ML-r2SCAN+U predicts that Mn2Ba3O6 (space group No. 139) has a θ_D (from mean phonon frequency) of 484 K. ML-r2SCAN gives Pb2RbCs3S6 (space group No. 193) a θ_D (from mean phonon frequency) of 241 K. ML-r2SCAN gives Ba3GeO5 (space group P4/mmm) a θ_D (from mean phonon frequency) of 501 K. ML-r2SCAN+rVV10 gives ThCaBr6 (space group No. 51) a θ_D (from mean phonon frequency) of 218 K. ML-r2SCAN gives Ta6C2N (space group No. 44) a θ_D (from mean phonon frequency) of 578 K. ML-r2SCAN gives ScY2SbO7 (space group No. 74) a θ_D (from mean phonon frequency) of 685 K. ML-r2SCAN gives Nd2CdTe3S (space group Fd-3m) a θ_D (from mean phonon frequency) of 218 K. ML-r2SCAN+U gives GaBi2O4 (space group No. 15) a θ_D (from mean phonon frequency) of 532 K.